None of the values below was calculated or measured; each is a machine-learned estimate of what the named method would yield. Some random noise has been added.

For Ca replacing Zr complexed with Mn in an interstitial position (Ca_Zr–Mn_i) in monoclinic zirconia (No. 14), the pair binding energy (> 0 is attractive) for neutral pair from neutral constituents at the ML-HSE level of theory is 5.6 eV.
For the relaxed interfacial work of separation for an interface holding 9.5 atoms of S per square nanometre between Fe(110) and PtCoO2(11-20) (remark: this method has passed no lab check, and failed one on pairs that react), the ML-r2SCAN+rVV10 value is about 1.32 J m⁻².
Method: ML-HSE; property: neutral binding energy (referenced to the two isolated neutral defects, positive if pairing is favoured); structure: one Ti atom adsorbed on the sheet immediately neighbouring a single vanadium adatom in single-layer WS2; value: about 3.3 eV.
We report the ML-HSE association energy (positive if bound) for neutral defects for oxygen replacing silicon paired with an iron interstitial in zinc-blende Si₀.₅Ge₀.₅ (No. 216, ordered alloy phase) as 1.59 eV.
The ML-HSE value of the association energy (neutral defects, positive if bound) for the Zn_i–Ga_Ge pair in Ge is 1.83 eV.
The relaxed work of adhesion that ML-r²SCAN assigns to W(110)/NbN(110) with F at a coverage of 0.25 ML between film and substrate (remark: not checked against measurements) is about 1.5 J m⁻².
For an interface between ScSi and Si(111) containing an interstitial vanadium atom (remark: an idealized interface), the interfacial dopant segregation energy at the ML-r²SCAN level of theory is -1.5 eV.
With exchange and correlation described by ML-r²SCAN, the work of separation for a film of Pt(001) on RuO2(101) with 8.2 atoms/nm² of S at the interface (remark: not checked against measurements) is about 0.16 J m⁻².
